These calculated values have been blurred a little, so none is exact.

For a system consisting of monolayer TiS3 on RuAl(110) (remark: the sheet didn't stay whole; this method failed a lab check: a barrier's change between two contacts, against spectra), the approximate r2SCAN+rVV10 with HSE06 band edges Schottky barrier to the valence band is about 0.89 eV.
Entry for tetragonal AlGaAs2 (100) [zincblende (110)] covered by C40 NbGe2 (10-10) (remark: this method failed a lab check: a barrier's change between two metals on one substrate): approximate r2SCAN+rVV10 with HSE06 band edges Schottky barrier to the valence band = 0.9 eV.
The approximate r2SCAN with HSE06 band edges data give the Schottky barrier to the valence band for PtPb4 on top of InAlAs2 (001) (remark: this method failed its lab check) as 0.28 eV.
Next is Fd-3m YPt2(100) on Fd-3m C(100) (remark: this method failed a lab check: a barrier's change between two metals on one substrate), where approximate r2SCAN+rVV10 with HSE06 band edges puts the Schottky barrier to the valence band at 1.5 eV.
Based on approximate r2SCAN with HSE06 band edges, the Schottky barrier to the valence band for a-SiO2 with a Tl3W metal gate (remark: a learned potential made the glass; doubtful) is estimated at 5.80 eV.
For the interface between a-SmYO3 and 4H-SiC (remark: a learned potential made the glass; 4f levels left out), the hole tunneling barrier at the approximate r2SCAN with hybrid band edges level of theory is about 2.78 eV.
With approximate r2SCAN with HSE06 band edges, the Schottky barrier to the valence band for PdGe on top of diamond (111) (remark: this method failed its lab check) is 0.38 eV.
The value we adopt for the approximate r2SCAN with HSE06 band edges Schottky barrier to the valence band of ScNiGa2 on top of AlN (10-10) (remark: this method failed its lab check) is 3.7 eV.
In the case of TiGe2 on top of β-Ga2O3 (-201) (remark: this method failed its lab check), the Schottky barrier to the valence band from approximate r2SCAN with HSE06 band edges is about 4.53 eV.
In the case of Sc5Si3 on Si(111), with segregated Y (remark: this method failed its lab check), the Schottky barrier to the valence band from approximate r2SCAN with HSE06 band edges is 0.78 eV.
Q: What is the approximate r2SCAN+rVV10 with HSE06 band edges Schottky barrier to the valence band for tetragonal Bi2O2Te (103) covered by cubic HfC (100) (remark: this method failed a lab check: a barrier's change between two metals on one substrate)? A: about 1.2 eV.
With exchange and correlation described by approximate r2SCAN with HSE06 band edges, the Schottky barrier to the valence band for TiTe on top of Si (111) (remark: this method failed its lab check) is 0.87 eV.
Question: For TaIr3 on top of AlP (110) (remark: this method failed its lab check), what is the Schottky barrier to the valence band in approximate r2SCAN with HSE06 band edges? Answer: about 1.16 eV.
Here the Schottky barrier to the valence band for orthorhombic GeS (100) covered by hexagonal Re (10-10) (remark: this method failed a lab check: a barrier's change between two metals on one substrate) is given by approximate r2SCAN+rVV10 with HSE06 band edges as about 0.85 eV.
For Co on SiGe(110), the Schottky barrier to the valence band at the approximate r2SCAN with HSE06 band edges level of theory is 0.29 eV.
The approximate r2SCAN+rVV10 with HSE06 band edges prediction for the Schottky barrier to the valence band of tetragonal SrO2 (001) covered by hexagonal Ru (0001) (remark: this method failed a lab check: a barrier's change between two metals on one substrate) is 1.2 eV.
